Surrogate-model predictions

{"compound": "CsCl-type PrCd (111)/cubic Co₂MnSi (110) junction", "method": "estimated r²SCAN+rVV10", "work of interfacial separation [J m-2]": 2.8}
{"compound": "rhombohedral Ni₃S₂ (10-11)/cubic HfW₂ (100) junction", "method": "estimated r²SCAN+rVV10", "work of interfacial separation [J m-2]": 3.7}
{"compound": "In(101) on PtSi(210) (MnP structure)", "method": "estimated r²SCAN+rVV10", "remark": "this method has passed no lab check, and failed one on pairs that react", "work of separation (WoS) [J m-2]": 1.6}
{"compound": "cubic ZrC (100)/cubic Li₂AgSb (100) junction", "method": "estimated r²SCAN+rVV10", "remark": "this method failed a lab check: work of separation", "work of interfacial separation [J m-2]": 1.3}
{"compound": "P-6m2 WN(10-10) on P4/nmm BaHCl(101)", "method": "estimated r²SCAN+rVV10", "remark": "this method failed a lab check: work of separation", "work of interfacial separation [J m-2]": 0.6}
{"compound": "orthorhombic Ni₃B (001)/trigonal CaMg₂As₂ (10-11) junction", "method": "estimated r²SCAN+rVV10", "remark": "this method failed a lab check: work of separation", "work of interfacial separation [J m-2]": 2}
{"compound": "hexagonal YCu₅ (11-21)/tetragonal SrGa₄ (101) junction", "method": "estimated r²SCAN+rVV10", "work of interfacial separation [J m-2]": 2.6}
{"compound": "Pb (001) in contact with SrF₂ (111)", "method": "estimated r²SCAN+rVV10", "remark": "this method failed a lab check: a work of adhesion's change between two substrates", "work of separation (WoS) [J m-2]": 0.3}
{"compound": "Au (001) in contact with ZrC (110)", "method": "estimated r²SCAN+rVV10", "remark": "this method has passed no lab check, and failed one on pairs that react", "work of separation (WoS) [J m-2]": 3}
{"compound": "hexagonal Ni₃N (0001)/hexagonal Cd (0001) junction", "method": "estimated r²SCAN+rVV10", "work of interfacial separation [J m-2]": 2.7}
{"compound": "Os(0001) on MoSi2(101) (molybdenum disilicide structure)", "method": "estimated r²SCAN+rVV10", "remark": "this method has passed no lab check, and failed one on pairs that react", "work of separation (WoS) [J m-2]": 4.8}
{"compound": "Al (111) in contact with Hf-terminated SrHfO₃ (010)", "method": "estimated r²SCAN+rVV10", "remark": "this method failed a lab check: a work of adhesion's change between two substrates", "work of separation (WoS) [J m-2]": 1.2}
{"compound": "R-3c Cr2O3(01-12) on Cmc21 Si2N2O(110)", "method": "estimated r²SCAN+rVV10", "work of interfacial separation [J m-2]": 3.1}
{"compound": "R-3m PtCoO2(0001) on R-3 NiTiO3(0001)", "method": "estimated r²SCAN+rVV10", "remark": "this method failed a lab check: work of separation", "work of interfacial separation [J m-2]": 2.9}
{"compound": "cubic YH₂ (111)/cubic Cs₂GeF₆ (111) junction", "method": "estimated r²SCAN+rVV10", "remark": "this method failed a lab check: work of separation", "work of interfacial separation [J m-2]": 0.2}
{"compound": "Pm-3m LuMg(100) on Pm-3m SrTl(110)", "method": "estimated r²SCAN+rVV10", "work of interfacial separation [J m-2]": 1.7}
{"compound": "Fm-3m ScSe(100) on P-6m2 TaN(10-11)", "method": "estimated r²SCAN+rVV10", "work of interfacial separation [J m-2]": 2.6}
{"compound": "hexagonal Ru (0001)/ilmenite-type CaSnO₃ (01-12) junction", "method": "estimated r²SCAN+rVV10", "remark": "this method failed a lab check: work of separation", "work of interfacial separation [J m-2]": 1.7}
{"compound": "Re (0001) in contact with MgF₂ (110)", "method": "estimated r²SCAN+rVV10", "remark": "this method failed a lab check: a work of adhesion's change between two substrates", "work of separation (WoS) [J m-2]": 0.7}
{"compound": "Pnma CoB(110) on P63/mmc Cd(0001)", "method": "estimated r²SCAN+rVV10", "work of interfacial separation [J m-2]": 2.1}
{"compound": "tetragonal NbP (101)/η′-Cu₆Sn₅ (001) junction", "method": "estimated r²SCAN+rVV10", "work of interfacial separation [J m-2]": 2.5}
{"compound": "Pm-3m RbGeI3(110) on R-3m Ba3Nb2O8(01-12)", "method": "estimated r²SCAN+rVV10", "work of interfacial separation [J m-2]": 0.5}
{"compound": "tetragonal NbP (103)/rhombohedral Sr₂NBr (0001) junction", "method": "estimated r²SCAN+rVV10", "remark": "this method failed a lab check: work of separation", "work of interfacial separation [J m-2]": 0.4}
{"compound": "cubic TaN (100)/tetragonal TiH₂ (101) junction", "method": "estimated r²SCAN+rVV10", "work of interfacial separation [J m-2]": 2.2}
{"compound": "bcc Cr (111)/cubic CoSi₂ (111) junction", "method": "estimated r²SCAN+rVV10", "work of interfacial separation [J m-2]": 3.7}
{"compound": "double perovskite Ca₃WO₆ (10-1)/spinel ZnCr₂O₄ (110) junction", "method": "estimated r²SCAN+rVV10", "work of interfacial separation [J m-2]": 2.6}
{"compound": "cubic ScPt (111)/tetragonal BaMoO₄ (001) junction", "method": "estimated r²SCAN+rVV10", "remark": "this method failed a lab check: work of separation", "work of interfacial separation [J m-2]": 1.4}
{"compound": "cubic SnF₃ (100)/orthorhombic OsP₂ (101) junction", "method": "estimated r²SCAN+rVV10", "work of interfacial separation [J m-2]": 0.7}
{"compound": "orthorhombic RuAs₂ (010)/grossite CaAl₄O₇ (100) junction", "method": "estimated r²SCAN+rVV10", "work of interfacial separation [J m-2]": 0.8}
{"compound": "Al (111) in contact with NaF (001)", "method": "estimated r²SCAN+rVV10", "remark": "this method failed a lab check: a work of adhesion's change between two substrates", "work of separation (WoS) [J m-2]": 0.3}
{"compound": "hexagonal MoN (11-20)/orthorhombic FeSe₂ (001) junction", "method": "estimated r²SCAN+rVV10", "remark": "this method failed a lab check: work of separation", "work of interfacial separation [J m-2]": 2.9}
{"compound": "cubic LaNi₂ (111)/hexagonal SrPd₅ (10-10) junction", "method": "estimated r²SCAN+rVV10", "work of interfacial separation [J m-2]": 4}